# Estimates from a network trained on simulations for materials that may not exist

According to ML-r2SCAN, MgScZrN3 [C2/m, no. 12] has a magnetic moment of 0.000 μ_B/atom.

According to ML-r2SCAN, Sc4P3Te [Fmm2, no. 42] has an absorptive part of the interband relative permittivity at 2 eV of 10.0.

At the ML-r2SCAN level, CaGdLiF6 [P-6, no. 174] shows a hole eff. mass (c direction) of 6.2 m₀.

According to ML-r2SCAN, LaRhAl4Si2 [R-3m, no. 166] has an A_U of 0.30.